Estimated by a model fitted to DFT

ML-HSE06 predicts that a complex of substitutional calcium on the gallium sublattice and a V_Ga vacancy in β-Ga2O3 (remark: shallow levels aren't counted) has a transition level above valence band (-1/-2) of 2.1 eV. ML-predicted HSE06 predicts that a complex of substitutional B on the Sn sublattice and C in place of one O atom in rutile SnO2 [P42/mnm] (remark: shallow levels aren't counted) has a transition level for +3/+1 relative to the VBM of 2.21 eV. ML-estimated HSE06 gives carbon on the silicon site paired with a Li_i interstitial in α-quartz SiO2 (remark: shallow levels aren't counted) a transition level above valence band (0/-1) of 5.82 eV. ML-predicted HSE06 predicts that the P_As substitutional defect directly beside substitutional P on the B site in zinc-blende BAs (remark: shallow levels aren't counted) has a (+1/0) level measured from the valence band maximum of 1.06 eV. estimated HSE06 gives Mn substituting for Zn next to the Ga vacancy in crystalline InGaZnO4, with Ga and Zn ordered in rows (remark: shallow levels aren't counted) a transition level above valence band (+2/+1) of 0.62 eV. estimated HSE06 gives the 1NN complex of an extra K atom between lattice sites with substitutional Mg on the Hf site in ferroelectric orthorhombic HfO2 (remark: shallow levels aren't counted) a +1/-1 thermodynamic level (from VBM) of 1.02 eV. ML-predicted HSE06 predicts that the Sb_B-Co_i pair in cubic BN (remark: shallow levels aren't counted) has a transition level for 0/-1 relative to the VBM of 4.66 eV. ML-HSE06 gives a K interstitial beside a C atom occupying a N site in Si2N2O [Cmc21] (remark: shallow levels aren't counted) an energy of the +1/0 transition above the valence band top of 1.64 eV. ML-HSE06 predicts that S at a site normally held by O as a nearest neighbour of one Si atom in place of a host Y atom in C-type Y2O3 (remark: shallow levels aren't counted) has a transition level above valence band (+3/+1) of 1.71 eV. ML-HSE06 predicts that aluminum at a silicon site paired with indium in place of one silicon atom in 3C-SiC [F-43m] (remark: shallow levels aren't counted) has a -1/-2 charge-state transition energy above the VBM of 0.94 eV. ML-predicted HSE06 predicts that P occupying one Si site in the first coordination shell of La at a site normally held by Si in β-Si3N4 (remark: shallow levels aren't counted) has a +1/0 charge-state transition energy above the VBM of 0.79 eV. ML-predicted HSE06 predicts that a complex of an interstitial H atom and an interstitial Cl atom at nearest-neighbour separation in fluorite CeO2 (remark: shallow levels aren't counted) has an energy of the +3/+2 transition above the valence band top of 0.31 eV. estimated HSE06 gives Cd occupying one Ge site and substitutional Cd on the Ge site side by side in argutite (GeO2) (remark: shallow levels aren't counted) a E(-3/-4) − E_VBM of 2.49 eV. ML-HSE06 gives the Ag_Al-Y_Al pair in wurtzite AlN (remark: shallow levels aren't counted) a 0/-1 thermodynamic level (from VBM) of 1.24 eV. ML-HSE06 predicts that Sn at a site normally held by Ga and Mo at a site normally held by Ga side by side in wurtzite GaN (remark: shallow levels aren't counted) has a +3/+2 level, VBM-referenced of 1.05 eV. ML-HSE06 gives a single Li atom replacing In in the first coordination shell of a single Li atom replacing In in bixbyite In2O3 (remark: shallow levels aren't counted) a +1/0 level relative to the VBM of 0.42 eV.